# Neural-network predictions for real and hypothetical materials

Calculations on the Al$_{0.6875}$Ga$_{0.3125}$N–In$_{0.375}$Al$_{0.625}$N heterointerface on AlN(0001) with ML-HSE06+SOC (remark: this method failed a lab check) yield a valence band offset ΔE$_{v}$ (positive if lower in In$_{0.375}$Al$_{0.625}$N) of -0.72 eV.
Calculations on MgS0.75Se0.125Te0.125/In0.625Ga0.375P on InP(001) with ML-HSE06+SOC (remark: this method failed a lab check) yield a valence band offset ΔE$_{v}$ (positive if lower in In$_{0.625}$Ga$_{0.375}$P) of -1.11 eV.